{"compound": "LaYO₃–YInO₃ heterointerface on BiIn₀.₅Y₀.₅O₃(001)", "method": "an ML model of a dielectric-dependent hybrid + spin-orbit coupling", "remark": "this method failed a lab check", "conduction band offset ΔE_c (positive if lower in LaYO₃) [eV]": -2.21}
{"compound": "HfSn contact to GaSb(110)", "method": "ML-DFT (r2SCAN)", "interfacial energy [J/m²]": 0.46}
{"compound": "Nb₆C₅ contact to BAs(001)", "method": "ML-DFT (r2SCAN)", "interfacial energy [J/m²]": 1.36}
{"compound": "oxygen in ruthenium at 800 K", "method": "ML-DFT (r2SCAN)", "grain boundary segregation free energy [eV]": -1.42}
{"compound": "InAs0.1875P0.8125/Al0.1875Ga0.8125Sb on InP(001)", "method": "ML-HSE06 + spin-orbit coupling", "remark": "this method failed a lab check", "valence band offset ΔE_v (positive if lower in Al₀.₁₈₇₅Ga₀.₈₁₂₅Sb) [eV]": -1.08}
{"compound": "MgHgTe2", "space_group": "P3m1", "system": "at 300 K", "method": "ML-DFT (r2SCAN)", "lattice thermal conductivity without isotope scattering [W/(m K)]": 1.71}
{"compound": "Fm-3m MnSe(100) on P2/c GdTaO4(001)", "method": "ML-r2SCAN+rVV10", "remark": "this method failed a lab check", "ideal work of separation (W_sep) [J/m²]": 1.16}
{"compound": "Ca₂TiIr₃", "space_group": "P6₃/mmc", "method": "ML-DFT (r2SCAN)", "Drude plasma frequency [eV]": 3.61}
{"compound": "SrZnO₂(001) (Pnma) on top of LaAlO₃(011̄2) (R3̄c)", "method": "ML-r2SCAN+rVV10 with HSE06 band edges", "valence band offset ΔE_v (positive if lower in LaAlO₃) [eV]": -0.35}
{"compound": "glassy Ge–As–Sb–Se (5 at.% Ge, 32 at.% As, 12 at.% Sb and 51 at.% Se)", "method": "ML-r2SCAN with HSE06's shift", "remark": "a learned potential made the glass; this method failed a lab check", "predicted Tauc optical gap [eV]": 1.39}
{"compound": "C₁₂H₁₂Br₂NiN₂O₂", "space_group": "P1̄", "system": "V_H", "method": "ML-r2SCAN+rVV10 with HSE06 band edges", "remark": "further charges may be stable", "trap level E_t − E_v (+1/0) [eV]": 1.03}
{"compound": "KAuS", "space_group": "Cmcm", "method": "ML-hybrid DFT (HSE06)", "predicted bandgap energy [eV]": 2.96}
{"compound": "Ca₃Mn₂Si₃O₁₂", "space_group": "I4₁/a", "method": "ML-PBEsol+U", "optical dielectric constant": 4.06}
{"compound": "Pt₃In contact to GaN(101̄0)", "method": "ML-r2SCAN with HSE06 band edges", "remark": "this method failed a lab check", "n-type SBH [eV]": 1.51}
{"compound": "Sc₄Pd₇Ge₆", "space_group": "Im3̄m", "system": "(110) facet", "method": "ML-RPBE", "RPBE ΔE_ads(*C) [eV]": 2.42}
{"compound": "largely disordered NbPt/a-SiO₂ stack", "method": "ML-DFT (r2SCAN)", "remark": "a learned potential made the glass", "unrelaxed interfacial separation energy per unit area [J/m²]": 2.06}